Machine-learning estimates, not calculations

1. monoclinic HfO2, first-neighbour pair formed by Lu substituting for Hf and an extra N atom between lattice sites: surrogate HSE06 (remark: shallow levels aren't counted) thermodynamic 0/-1 level above the valence band 2.83 eV